Estimates, from a fitted model

# ML-estimated enthalpy of formation from the elements [eV/atom]; ML-estimated maximum zone-centre phonon frequency [THz]; ML-estimated compression modulus [GPa]; ML-estimated modulus of rigidity [GPa]
Te<sub>2</sub>WCl<sub>12</sub>: -0.72, 13, 12.6, 6.6
OsGe3: -0.10, 8.4, 151, 80
NaB<sub>2</sub>F<sub>8</sub>: -3.01, 34, 11.4, 7.5
ordered Li<sub>3</sub>Sb<sub>0.5</sub>As<sub>0.5</sub>: -0.74, 13, 28.3, 28
Cu<sub>3</sub>Al<sub>2</sub>O<sub>6</sub>: -2.03, 22, 156, 77
TeMnO<sub>4</sub>: -1.54, 24, 123, 55
EuBr3: -2.03, 5.5, 23.8, 11
Mg<sub>4</sub>Ga<sub>6</sub>SO<sub>16</sub>: -2.46, 30, 131, 56
Ba<sub>5</sub>N<sub>3</sub>: -0.63, 12, 28.7, 10
Y5In3 (P63/mcm): -0.54, 5.4, 57, 29
Mn3Se4: -0.67, 7.0, 38.3, 20
CsInF4: -2.92, 15, 36.1, 19
NaTa3F16: -3.33, 23, 19.9, 13
Ni<sub>0.5</sub>Co<sub>0.5</sub>As<sub>2.92</sub>: -0.21, 9.6, 117, 66
SN<sub>2</sub>: 0.67, 53, 8.9, 5.6
Ba2SmSe4IO11: -1.96, 25, 40.6, 20
Yb2Te3: -1.46, 4.2, 48.1, 20
Cd<sub>0.59</sub>Mn<sub>0.41</sub>Te: -0.50, 5.4, 36.7, 13
Pd<sub>2</sub>C: 0.10, 22, 172, 46
AlSCl: -1.59, 16, 18.6, 13
NaN: -0.09, 38, 31.9, 20
TlPd2: -0.30, 5.9, 127, 32
RbTm: 0.12, 3.3, 8.8, 4.3
Ti<sub>2</sub>SiPd (#221): -0.68, 10, 150, 54
HNO<sub>2</sub>: -0.35, 92, 12.4, 7.2
YN<sub>2</sub>: -1.10, 38, 160, 80
LiCaF<sub>3</sub>: -3.82, 13, 75, 44
RbDyCl<sub>4</sub>: -2.52, 7.9, 19.4, 9
NiBi<sub>4</sub>: 0.00, 4.5, 43.8, 14
HfTiTe: -0.66, 7.2, 74, 45
NaCa<sub>4</sub>(BN<sub>2</sub>)<sub>3</sub>: -1.24, 52, 87, 46
Hg<sub>3</sub>Br<sub>2</sub>O<sub>2</sub>: -0.56, 16, 47.9, 11